| Compound | Symmetry | Case | Method | Heat of solution from its element [eV] |
|---|---|---|---|---|
| Ru | P63/mmc | dilute Au solute | ML-DFT-r2SCAN | 1.45 |